Estimated by a model fitted to DFT

Formula; Space group; System; Method; Result
α-Al2O3; R-3c; 1NN complex of the Mn_Al substitutional defect with a vacancy on the O sublattice; ML-predicted HSE06; fixed-charge binding energy (q = -3) 1.21 eV
wurtzite GaN; P63mc; Ni interstitial beside an extra, interstitial Ga atom; ML-estimated HSE06; stabilization energy of the pair in Ga_i(+3) + Ni_i(+1) → Ga_i–Ni_i(+4) -1.31 eV
HfO2; Pca21; S on the O sublattice in the first coordination shell of In substituting for Hf; ML-estimated HSE06; complex binding energy for total charge -2 0.43 eV